Surrogate-model predictions

corundum (Al$_2$O$_3$), carbon-lithium pair (C$_\text{Al}$–Li$_\text{i}$) by ML-predicted HSE06 (remark: shallow levels aren't counted) => (0/2-) level's depth below the conduction band minimum 2.58 eV
3C-SiC (space group F-43m), bismuth-nitrogen pair (Bi$_\text{C}$–N$_\text{C}$) by ML-HSE06 (remark: shallow levels aren't counted) => (+/0) level's depth below the conduction band minimum 0.17 eV
ferroelectric orthorhombic HfO$_2$, tellurium-hydrogen pair (Te$_\text{O}$–H$_\text{i}$) by ML-predicted HSE06 (remark: shallow levels aren't counted) => (-/3-) level's depth below the conduction band minimum 0.38 eV